Estimates, from a fitted model

For each compound: ML-estimated bulk modulus [GPa]; ML-estimated formation enthalpy per atom [eV/atom]; ML-estimated total thermal conductivity [W/m·K]
K(NiSb3)4: 73 -0.20 11
Ge2H6O: 8.6 -0.22 3.9
CrSH2O5: 46.4 -1.6 3.3
OF5 (Cmc2_1): 5.6 -0.15 1.5
CsAlZnC8N10: 29.9 -0.01 3.1
LaNbO6Si: 120 -3.3 2.5
Sm2SrCo2O7: 149 -2.7 2.8
InCl3: 13.4 -1.4 1.7
TlNi2SbC2S8: 25.5 -0.23 1.3
CsPd2Br5: 12.7 -0.9 0.8
CoNbV: 213 -0.16 14
Cs2YbRbF6: 33.6 -3.5 1.3
KSbO2 (C2/c): 28.8 -1.7 2.0
HfSnSe: 111 -0.9 16
Cr2PtC: 243 -0.21 13
PrBO3: 120 -3.4 2.7